{"compound": "Ti9Zn8Mg6O32 (0001) surface", "space_group": "P31m, no. 157", "method": "ML-r2SCAN meta-GGA", "E_vac − E_VBM [eV]": 6.33}
{"compound": "KSbTeO6 (11-22) surface", "space_group": "P312, no. 149", "method": "ML-r2SCAN meta-GGA", "E_vac − E_VBM [eV]": 6.78}